Surrogate-model predictions

Ba3P4 (010) [Fdd2] on strontium fluoride (110) [Fm-3m]
functional: ML-r2SCAN+rVV10
ideal work of separation: 0.65 J/m2

lithium antimonide (100) [Fm-3m] on germanium selenide (100) [Pnma]
functional: ML-r2SCAN+rVV10
ideal work of separation: 0.74 J/m2

zirconium ditelluride (0001) [P-3m1] on sodium (110) [Im-3m]
functional: ML-r2SCAN+rVV10
ideal work of separation: 1 J/m2

lead titanate (210) [P4mm] on cadmium selenide (110) [F-43m]
functional: ML-r2SCAN+rVV10
ideal work of separation: 0.69 J/m2

cobalt (100) [Fm-3m] on HZO (001) [P21] [ferroelectric hafnia (100)]
functional: ML-r2SCAN+rVV10
remark: this method failed a lab check: work of separation
ideal work of separation: 1.89 J/m2

titanium disilicide (001) [Cmcm] on tin niobate (100) [C2/c]
functional: ML-r2SCAN+rVV10
remark: this method failed a lab check: work of separation
ideal work of separation: 0.46 J/m2

RuAl(110) on ZrO2(−111) (baddeleyite structure)
functional: ML-r2SCAN+rVV10
remark: this method failed a lab check: a work of adhesion's change between two substrates
ideal work of separation: 1.53 J/m2

dihafnium sulfide (10-12) [P63/mmc] on indium oxyfluoride (011) [Fddd]
functional: ML-r2SCAN+rVV10
remark: this method failed a lab check: work of separation
ideal work of separation: 3.24 J/m2

CuZn(110) on LiGaO2(010) (β-NaFeO2 structure)
functional: ML-r2SCAN+rVV10
remark: this method failed a lab check: a work of adhesion's change between two substrates
ideal work of separation: 1.23 J/m2

niobium diselenide (0001) [P63/mmc] on copper(I) iodide (10-10) [P63mc]
functional: ML-r2SCAN+rVV10
remark: this method failed a lab check: work of separation
ideal work of separation: 0.19 J/m2

lead (100) [Fm-3m] on CaAg (010) [Cmcm]
functional: ML-r2SCAN+rVV10
ideal work of separation: 1.16 J/m2

Hf5Te4 (110) [I4/m] on LuRh2 (110) [Fd-3m]
functional: ML-r2SCAN+rVV10
ideal work of separation: 2.32 J/m2

rhenium (10-10) [P63/mmc] on praseodymium oxytelluride (101) [I4/mmm]
functional: ML-r2SCAN+rVV10
remark: this method failed a lab check: work of separation
ideal work of separation: 1.52 J/m2

iridium oxide (100) [P42/mnm] on NbAu2 (10-11) [P6/mmm]
functional: ML-r2SCAN+rVV10
ideal work of separation: 3.41 J/m2

Sc5Ge3 (10-11) [P63/mcm] on iridium (100) [Fm-3m]
functional: ML-r2SCAN+rVV10
ideal work of separation: 4.75 J/m2

SrMg (111) [Pm-3m] on cobalt monosilicide (111) [P213]
functional: ML-r2SCAN+rVV10
ideal work of separation: 2.97 J/m2